ML estimates:

With ML-r2SCAN meta-GGA, we obtain for BTaW2 (space group I41/amd, #141) an elastic constant (C13) of 201 GPa.
With ML-r2SCAN meta-GGA, we obtain for Ag2GeS6Y2 (space group C2/m, #12) an elastic constant (C13) of 21 GPa.
Calculations on Co2MgO3 (space group Pnma, #62) with ML-r2SCAN meta-GGA yield an elastic constant (C13) of 122 GPa.
With ML-r2SCAN meta-GGA, we obtain for GaHgNb2Sc2Te3 (space group Cmcm, #63) an elastic constant (C13) of 43 GPa.
With ML-r2SCAN meta-GGA, we obtain for AlC4HfIn5 (space group P4/n, #85) an elastic constant (C13) of 40 GPa.
Calculations on LaTi2Ge4 (space group Immm) with ML-r2SCAN meta-GGA yield an elastic constant (C13) of 56 GPa.
Calculations on AuCa2Pt3Si4 (space group P-4m2, #115) with ML-r2SCAN meta-GGA yield an elastic constant (C13) of 116 GPa.
With ML-r²SCAN+U, we obtain for CrMnNaO4 (space group Imma, #74) an elastic constant (C13) of 104 GPa.
Calculations on AlGd3NiS7 (space group P63, #173) with ML-r²SCAN and HSE06 yield an elastic constant (C13) of 45 GPa.
Calculations on Mg3Si3Sr (space group Cmcm, #63) with ML-r2SCAN meta-GGA yield an elastic constant (C13) of 28 GPa.
With ML-r2SCAN meta-GGA, we obtain for AlCaGaZn2 (space group Imm2, #44) an elastic constant (C13) of 50 GPa.
Calculations on ScCrSnTe4 (space group Cm) with ML-r2SCAN meta-GGA yield an elastic constant (C13) of 24 GPa.
Calculations on AlAu12Ni16Si3Y8 (space group P-4m2, #115) with ML-r2SCAN meta-GGA yield an elastic constant (C13) of 119 GPa.
With ML-r2SCAN meta-GGA, we obtain for Al2AuCaPt (space group P4/nmm, #129) an elastic constant (C13) of 94 GPa.
Calculations on Br3H9S9 (space group P-1, #2) with ML-r²SCAN+rVV10 yield an elastic constant (C13) of 6 GPa.
Calculations on Hf2NbCo (space group P4/mmm) with ML-r2SCAN meta-GGA yield an elastic constant (C13) of 104 GPa.
Calculations on Ti4C2GeSb (space group P-6m2) with ML-r2SCAN meta-GGA yield an elastic constant (C13) of 104 GPa.
With ML-r2SCAN meta-GGA, we obtain for Ta2V2CrSi (space group Cmcm) an elastic constant (C13) of 156 GPa.
Calculations on Ni3Se2 (space group R32) with ML-r2SCAN meta-GGA yield an elastic constant (C13) of 78 GPa.
Calculations on Ir2RuW2Zn8 (space group Pmm2, #25) with ML-r2SCAN meta-GGA yield an elastic constant (C13) of 121 GPa.
Calculations on Au5Ba3Tl (space group Imma, #74) with ML-r2SCAN meta-GGA yield an elastic constant (C13) of 35 GPa.
Calculations on AlCr8HfSi2 (space group P3m1, #156) with ML-r2SCAN meta-GGA yield an elastic constant (C13) of 65 GPa.
With ML-r2SCAN meta-GGA, we obtain for P4TiY3 (space group Cmmm, #65) an elastic constant (C13) of 61 GPa.
Calculations on GeLa2Pt2 (space group P4/mbm, #127) with ML-r2SCAN meta-GGA yield an elastic constant (C13) of 77 GPa.
Calculations on P4Zn2Zr3 (space group Amm2, #38) with ML-r2SCAN meta-GGA yield an elastic constant (C13) of 73 GPa.
With ML-r2SCAN meta-GGA, we obtain for HfLaRhSb2 (space group P4/nmm, #129) an elastic constant (C13) of 70 GPa.
With ML-r2SCAN meta-GGA, we obtain for Cu2MoO12Sr4Te (space group P4/m, #83) an elastic constant (C13) of 89 GPa.
Calculations on C3H12BrNaO8P2 (space group P-1, #2) with ML-r²SCAN+rVV10 yield an elastic constant (C13) of 15 GPa.
With ML-r2SCAN meta-GGA, we obtain for CoNi4 (space group P-3m1, #164) an elastic constant (C13) of 115 GPa.
With ML-r2SCAN meta-GGA, we obtain for BaInPt (space group C2/m, #12) an elastic constant (C13) of 24 GPa.
Calculations on Al3RhTa2 (space group Cmmm, #65) with ML-r2SCAN meta-GGA yield an elastic constant (C13) of 144 GPa.
With ML-r2SCAN meta-GGA, we obtain for As4HfScSr2 (space group P2/m, #10) an elastic constant (C13) of 49 GPa.